ML-r2SCAN+rVV10 gives Nb₂V₃O₇ (P6₃mc) an E_form of -2.55 eV per atom. ML-r²SCAN predicts that Cu₃Ni₃B₄Rh₄ (R3m) has an E_form of -0.22 eV per atom.